Neural-network predictions for real and hypothetical materials (not first-principles results).

We ran ML-DFT (r2SCAN) on BaLa7In4Ag3 [P6/m] and found that its plasma frequency ω_p is 1.64 eV.

We ran ML-r²SCAN+rVV10 on La at infinite dilution in Ge [R-3m, No. 166] and found that its enthalpy of solution from the pure element is 0.60 eV.

When LaKO2 [R-3m, No. 166] (carriers: electrons) is calculated with ML-HSE06 with spin-orbit coupling where it matters, over all directions, the m_e* is 0.79 m_0.

When amorphous Si0.82Ta0.12Y0.06OxNy (N/(N+O) = 0.31) is calculated with an ML model of a learned potential, the specific mass is 3.43 g/cm³.

We ran an ML model of a learned potential on amorphous Ge21Se33Te46 and found that its specific mass is 4.80 g/cm³.

We ran ML-r²SCAN+rVV10 with HSE06 band edges on a cubic GaP (100)/kesterite Cu2ZnSnS4 (001) heterostructure, coincidence cell 2 and found that its ΔE_v (film relative to the substrate) is 0.23 eV.

We ran ML-HSE06 on a learned potential's paths on oxygen vacancy migration in Cr2GeO5 [P-1, No. 2] (ion charge: -2, path: the easiest) and found that its migration barrier is 1.25 eV.

We ran ML-DFT (r2SCAN) on NaCa2TcN4 [Pmn21] and found that its formation energy from the elements is -0.80 eV/atom.